Compound  Space group  Case  Functional  Result
MgHfRhIr  F-43m  (311) surface  ML-r2SCAN meta-GGA  adsorption energy of O by r2SCAN -2.0 eV
Sc3IrC4  C2/m  (110) surface  ML-RPBE  adsorption energy of H by RPBE -0.9 eV
Bi2Al3Se2  I2_13, No. 199  (110) surface  an ML model of the study of adsorption in HSE06+D4 (starting from r2SCAN+rVV10's structures)  adsorption energy of S by HSE06+D4 -1.3 eV
VNb2TaN  P4/mmm, No. 123  (112) surface  ML-RPBE  adsorption energy of H by RPBE -0.9 eV
Ag18Ni2GaIn2Al  P6_3/mmc, No. 194  (20-21) surface  ML-RPBE  adsorption energy of OOH by RPBE 3.3 eV
LaRuIn  C2/m  (10-2) surface  ML-r2SCAN meta-GGA  adsorption energy of F by r2SCAN -2.1 eV
GaCo7N2  P4/mmm, No. 123  (101) surface  ML-RPBE  adsorption energy of S by RPBE -1.6 eV
La3N2  R-3m, No. 166  (10-11) surface  ML-RPBE  adsorption energy of N by RPBE -1.5 eV
Ir5Co  Cmmm, No. 65  (130) surface  ML-RPBE  adsorption energy of OH by RPBE 0.3 eV
NbRb2CsSe3Po  Pnma, No. 62  (010) surface  an ML model of the study of adsorption in HSE06+D4 (starting from r2SCAN's structures)  adsorption energy of H by HSE06+D4 0.7 eV
GaCr4C2S  P-6m2, No. 187  (10-10) surface  ML-RPBE  adsorption energy of OH by RPBE -0.3 eV
InAg2BSe4  I-4, No. 82  (110) surface  ML-RPBE  adsorption energy of C by RPBE 4.1 eV
Tl2Pt9Sb  I4mm, No. 107  (116) surface  an ML model of the study of adsorption in HSE06+D4 (starting from r2SCAN+rVV10's structures)  adsorption energy of S by HSE06+D4 -1.8 eV
Pd5CoSb3  Amm2, No. 38  (011) surface  ML-RPBE  adsorption energy of H by RPBE -0.2 eV
Ga2Ti5N3  R-3m, No. 166  (11-20) surface  an ML model of the study of adsorption in HSE06+D4 (starting from r2SCAN's structures)  adsorption energy of OH by HSE06+D4 -2.2 eV
SnPtNd  Pnma, No. 62  (011) surface  an ML model of the study of adsorption in HSE06 (starting from r2SCAN's structures)  adsorption energy of H by HSE06 -0.4 eV
Pd5Mn3  Cmmm, No. 65  (221) surface  ML-RPBE  adsorption energy of CO by RPBE -1.1 eV
TaAlO4  C2/m, No. 12  (001) surface  ML-RPBE  adsorption energy of N by RPBE 2.5 eV
SnAgNi4Hf2Sb2  C2/m, No. 12  (001) surface  ML-RPBE  adsorption energy of N by RPBE 0.7 eV
TaHfB3  Cmcm, No. 63  (131) surface  ML-RPBE  adsorption energy of H by RPBE -0.8 eV
KPd4Se2Cl4  P-42m  (001) surface  an ML model of the study of adsorption in HSE06+D4 (starting from r2SCAN's structures)  adsorption energy of S by HSE06+D4 1.2 eV
Fe2GeAl  Fm-3m, No. 225  (100) surface  an ML model of the study of adsorption in HSE06+D4 (starting from r2SCAN's structures)  adsorption energy of HCOO by HSE06+D4 -2.5 eV
PdWP  P-62m, No. 189  (11-21) surface  ML-RPBE  adsorption energy of N by RPBE -1.2 eV
ZnBeGe2As4  I-42m, No. 121  (102) surface  ML-RPBE  adsorption energy of OOH by RPBE 3.0 eV